{"compound": "monoclinic NiAu2N6H6Zn4", "space_group": "C2/c", "method": "ML-r2SCAN+rVV10", "longitudinal sound speed [km/s]": 3.5}
{"compound": "titanium disilicide (010) (C49 type) with a sodium(110) overlayer", "method": "ML-r2SCAN+rVV10", "spacing [Å]": 2.1}
{"compound": "trigonal AlSiCN", "space_group": "P3m1", "method": "ML-r2SCAN shifted to the HSE06 gap", "birefringence at long wavelengths": 0.04}
{"compound": "monoclinic WAlCa2O6", "space_group": "P21/c", "method": "ML-r2SCAN+U", "Debye temperature [K]": 598}
{"compound": "monoclinic Ca2Cs3F7", "space_group": "C2", "method": "ML-r2SCAN+U and HSE06", "largest thickness coupling k2 [%]": 0.5}
{"compound": "amorphous Ge81Ga15Sn4 oxide", "method": "ML-r2SCAN with HSE06's shift", "remark": "a learned potential made the glass; this method failed a lab check", "refractive index at 633 nm": 1.69}
{"compound": "film of holmium monotelluride (100) on tellurium(10-10), lattice match 2", "method": "ML-r2SCAN+rVV10 with HSE06 band edges", "remark": "this method failed a lab check; 4f levels left out", "hole barrier [eV]": 0.1}
{"compound": "monoclinic CuSmCaO3I", "space_group": "C2/m", "method": "ML-r2SCAN and HSE06", "strongest infrared line's intensity [km/mol]": 1112}